Estimates from a network trained on simulations for known or invented materials.

[an ML model of a dielectric-dependent hybrid+SOC] junction between lead hafnate and barium titanate, pseudomorphic on SrTiO3(001) (remark: this method failed a lab check): hole barrier from the first layer into the second = 0.60 eV